Machine-learning estimates, not calculations

Imm2 Cu2GeTe3(010) on Pm-3m YbIn(110) was studied in ML-estimated r2SCAN+rVV10, where its work per unit area to separate the interface into two free surfaces equals 1.34 J m⁻².